crystal & theory & remark & density [g/cm³] \\
\hline
amorphous gallium-antimony-selenium-sulfur (12 at.% Ga, 36 at.% Sb, 11 at.% Se and 41 at.% S) & ML-r2SCAN+rVV10 & a learned potential made the glass & 4.5 \\
amorphous iron-cobalt-phosphorus (46 at.% Fe, 26 at.% Co and 28 at.% P) & ML-r²SCAN & a learned potential made the glass & 7.2 \\
amorphous nickel-hafnium-tungsten (62 at.% Ni, 23 at.% Hf and 15 at.% W) & ML-r²SCAN & a learned potential made the glass & 12.8 \\
amorphous Ta23.3Si5.7Al4.3O48N18.7 & ML-r2SCAN+rVV10 & a learned potential made the glass & 7.1 \\